Estimated by a model fitted to DFT

[ML-estimated r2SCAN+rVV10] TiAlN2(110) [rock salt (100)]/CuTe(001) interface: W_sep = 0.7 J m-2
[ML-estimated r2SCAN+rVV10] hexagonal C(0001)/wurtzite CuI(0001)B interface (remark: this method failed a lab check: work of separation): W_sep = 0.2 J m-2